Estimated by a model fitted to DFT

[ML-predicted HSE06] corundum (alumina), phosphorus dopant on an oxygen site neighboring a calcium dopant on an aluminum site (remark: shallow levels aren't counted): (+3/+2) defect level below the bottom of the conduction band = 6.51 eV
[ML-predicted HSE06] baddeleyite (zirconia), carbon interstitial neighboring a tin dopant on a zirconium site: complex binding energy (neutral defects, energy released on pairing) = 0.56 eV